Surrogate-model predictions

Compound, Space group, Case, Theory, Remark, Result
rhombohedral YOF, -, "Beᵢ migration, +2 charge state", ML-estimated r2SCAN meta-GGA, -, migration barrier 1.13 eV
wurtzite GaN, "P6₃mc, hexagonal", pair made of an As-on-Ga substitution and the Ga self-interstitial (As_Ga–Gaᵢ), ML-predicted HSE06 hybrid DFT, shallow levels aren't counted, E(+3/+1) - E_VBM 1.79 eV
HfO2, Pca21, Sr on Hf's site next to interstitial Co, ML-estimated HSE06 hybrid DFT, -, association energy (energy cost of separating the pair) for Sr_Hf′′ + Coᵢ• → (Sr_Hf–Coᵢ)′ 0.72 eV
diamond cubic Si, -, pair made of Pd on a lattice site and Se on a lattice site (Pd_Si–Se_Si), estimated HSE06 hybrid DFT, -, association energy (energy cost of separating the pair) for Fermi energy at mid-gap 1.34 eV
sphalerite (ZnS), -, pair made of a Zr-on-Zn substitution and a S-site vacancy (Zr_Zn–V_S), ML-predicted HSE06 hybrid DFT, -, association energy (energy cost of separating the pair) for Zr_Zn•• + V_S× → (Zr_Zn–V_S)•• 0.64 eV
sinoite (Si₂N₂O), -, pair made of an As-on-O substitution and a Ca-on-Si substitution (As_O–Ca_Si), estimated HSE06 hybrid DFT, -, association energy (energy cost of separating the pair) for As_O′ + Ca_Si′′ → (As_O–Ca_Si)′′′ -1.3 eV
wurtzite ZnO, -, pair made of a Zn-site vacancy and interstitial Cr (V_Zn–Crᵢ), ML-HSE06 hybrid DFT, shallow levels aren't counted, E(+2/+1) - E_VBM 0.34 eV
periclase (MgO), -, pair made of a Mg-site vacancy and interstitial F (V_Mg–Fᵢ), ML-HSE06 hybrid DFT, -, association energy (energy cost of separating the pair) for V_Mg′ + Fᵢ× → (V_Mg–Fᵢ)′ 2.58 eV